# Values estimated by a neural network

Mg$_3$In in No. 194; ML-r²SCAN; elastic tensor component C$_{12}$ 36 GPa
ZnCrRhO$_4$ in No. 74; ML-r2SCAN+U and HSE06; elastic tensor component C$_{12}$ 131 GPa